Estimates, from a fitted model

For each compound: ML-estimated band gap [eV]; ML-estimated thermal conductivity k [W m⁻¹ K⁻¹]; ML-estimated compression modulus [GPa]
TlIn₀.₉As₀.₁Se₂ = 1.59 0.412 25.3
Cu₂Hf₂SiO₈ = 2.98 3.11 147
AlDy₃S₆ = 2.92 1.58 77
Cd₃Rb₂P₁₆O₂₈ = 5.40 2.16 36.1
Na0.3La0.1Y1.9O2.92 = 5.93 2.75 131
Ba3N2 = 0.82 1.12 36.7
AgH₃SeO₅ (Cc) = 3.62 0.93 26.4
BaAs = 0.71 1.42 35.8
Ba₃Al₁.₄In₀.₆P₄O₁₆ = 5.41 1.67 71
Pr₂Yb₂Sb₆Se₁₅ = 0.64 0.60 46.4
Cs₂SnI₀.₇Cl₅.₃ = 3.24 0.56 10.9
Ca2CrFeAsO3 = 0.56 3.58 98
Cs3Sb0.43Bi1.57Cl9 = 2.93 0.298 14.1
ZrBe₂O₄ = 5.90 7.2 189
Sr₀.₆Ca₀.₄F₂ = 10.87 3.95 72
Be₀.₃₅Zn₀.₆₅O = 4.39 15.6 159
BaBCIO = 3.64 1.78 32.8
K2TeBr4 = 2.05 0.51 11.9
Ni₀.₈Co₀.₂F₂ (Fm3̄m) = 5.22 4.86 112
ZrBaS₀.₄₂Se₂.₅₈ = 1.30 0.88 60
SnInKTe₄ = 1.17 0.66 14.4
LaSe₀.₅S₁.₅ = 1.90 1.48 69
ZnPd0.9Ir0.1Pt2O6 (Cmmm) = 1.47 8.5 211
Fe2H3BrO3 = 2.97 2.84 40.3